ML estimates for possibly hypothetical materials.

Sc2TaS6 (P-31m), (10-11) surface | ML-r²SCAN+D4 | work function φ: 6.28 eV
Be3Pt on amorphous HfO2 | ML-r²SCAN (remark: a learned potential made the glass; this method failed a lab check) | Φ_m,eff: 3.65 eV
bismuth rhenium oxide Bi3ReO8 (No. 199), (100) facet | ML-r²SCAN | E_vac − E_VBM: 6.59 eV
intermetallic Nb2GaV (No. 166) | ML-GGA-PBEsol | rigidity modulus: 48.7 GPa
Os(0001)/SnO2(100) (rutile type) interface | ML-r²SCAN+rVV10 (remark: this method failed a lab check) | ideal work of separation (W_sep): 2.21 J m⁻²
junction between GaSb0.1875As0.8125 and In0.1875Ga0.8125As0.875P0.125, coherently strained to (001)-oriented AlAs0.6875Sb0.3125 | ML-HSE06 with spin–orbit coupling (remark: this method failed a lab check) | conduction band offset E_c(second layer) − E_c(first layer): -0.08 eV
junction between MgS and In0.1875Al0.625Ga0.1875As, coherently strained to (110)-oriented GaAs | ML-HSE06 with spin–orbit coupling (remark: this method failed a lab check) | conduction band offset E_c(second layer) − E_c(first layer): -0.20 eV
a-Zr0.33Ti0.28Al0.26Hf0.13O1.87 | ML-r²SCAN+rVV10 (remark: a learned potential made the glass) | energy of formation ΔE_f: -3.47 eV per atom
bilayer V2O5 | ML-r²SCAN+rVV10 (remark: this method failed a lab check) | interfacial work of separation: 0.435 J m⁻²
LiAc3Mn2O9 (P-3m1) | ML-r²SCAN+U | B_0: 156 GPa
Na4Li2SiGe2H18O18 (No. 35) | ML-r²SCAN+rVV10 | effective mass of a hole (m*_h): 16.1 mₑ
Mo(110)/LiTaO3(11−20) (lithium niobate type) interface | ML-r²SCAN+rVV10 with HSE06 band edges | Schottky barrier height for electrons: 1.18 eV
Cr2GeAs (No. 121) | ML-r²SCAN | rigidity modulus: 46.0 GPa
barium cadmium oxide Ba3CdO4 (No. 12) | ML-HSE | predicted band gap: 3.30 eV
NaCrSi2O6 pyroxene | ML-r²SCAN+U | effective mass of a hole (m*_h): 7.4 mₑ
Re3W–a-Al2O3 interface | ML-r²SCAN (remark: a learned potential made the glass) | unrelaxed work of separation: 2.39 J m⁻²
nickel palladium germanide NiPdGe (No. 99) | ML-r²SCAN | predicted band gap: 0.00 eV
(010) S2W3O12 surface (No. 35) | ML-r²SCAN | r²SCAN ΔE_ads(H): -0.48 eV
Pnma LaLuO3(001) on F-43m MgSe(111)B, fit 3 | ML-r²SCAN+rVV10 with HSE06 band edges | valence band offset E_v(film) − E_v(substrate): -0.71 eV
C7H6N2 (No. 4) | ML-r²SCAN+rVV10 (remark: without LO-TO splitting) | highest phonon wavenumber at q = 0 (without LO–TO splitting): 3302 cm^-1
junction between β-Al1.5In0.25Ga0.25O3 and β-In0.25Al0.75GaO3, coherently strained to (010)-oriented β-Al1.25Ga0.75O3 | an ML model of a dielectric-dependent hybrid with spin–orbit coupling (remark: this method failed a lab check) | conduction band offset E_c(second layer) − E_c(first layer): -0.49 eV
amorphous La₀.₄₅Mg₀.₂₉Zr₀.₂₆Ox | ML-r²SCAN+rVV10 (remark: a learned potential made the glass) | Young modulus: 101 GPa
niobium palladium sulfide NbPdS3 (No. 87) | ML-r²SCAN+rVV10 | rigidity modulus: 22.8 GPa
(100) intermetallic Sr5Ga2Bi6 surface (No. 55) | ML-r²SCAN | specific surface energy: 0.51 J m⁻²